# Learned estimates of DFT results (not first-principles results)

ML-HSE06 + spin-orbit coupling predicts that In0.6875Al0.3125As0.75P0.25/InP on InAs(001) (remark: this method failed a lab check) has a CBO (second layer − the first layer) of -0.03 eV. an ML model of a learned potential gives amorphous Si52Ta48 oxide a ρ_mass of 4.42 g/cc.